A fitted model's guesses (not first-principles results):

CuInSeS (Cc)
functional: ML-r²SCAN shifted to the HSE06 gap
n at 589 nm: 3.08

GaF3 (C2/m)
functional: ML-r²SCAN shifted to the HSE06 gap
n at 589 nm: 1.43

trigonal KSrMoF₆ (#163)
functional: ML-r²SCAN+U shifted to the HSE06 gap
n at 589 nm: 1.46

KTl3(SeO4)2 (P21)
functional: ML-r²SCAN shifted to the HSE06 gap
n at 589 nm: 1.94

Sr4CaHgTeSO12 (P-1)
functional: ML-r²SCAN shifted to the HSE06 gap
n at 589 nm: 1.91

GaNb3Se9 (Cc)
functional: ML-r²SCAN+rVV10 shifted to the HSE06 gap
n at 589 nm: 3.52

cubic Rb₂CaCdF₆ (#225)
functional: ML-r²SCAN shifted to the HSE06 gap with spin–orbit coupling
n at 589 nm: 1.47

triclinic BaB₄O₆F₂ (#1)
functional: ML-r²SCAN shifted to the HSE06 gap
n at 589 nm: 1.53

triclinic Ag₄YF₇ (#2)
functional: ML-r²SCAN shifted to the HSE06 gap
n at 589 nm: 1.80

triclinic BaSr₃H₄S₄Br₄ (#2)
functional: ML-r²SCAN+rVV10 shifted to the HSE06 gap
n at 589 nm: 1.88

monoclinic SrPbLa₂Ga₂O₈ (#4)
functional: ML-r²SCAN shifted to the HSE06 gap
n at 589 nm: 2.06

trigonal MgMnSnF₆ (#149)
functional: ML-r²SCAN+U shifted to the HSE06 gap
n at 589 nm: 1.64